* LiCuMg3S4 (space group R3m), at 300 K: ML-DFT (r2SCAN) isotope-pure lattice thermal conductivity (LTC) 2.94 W/(m K)
* CuGaSe2 (101) covered by K3OI (100), coincidence cell 2: ML-r2SCAN+rVV10 with HSE06 band edges valence band offset Ev(film) − Ev(substrate) -0.11 eV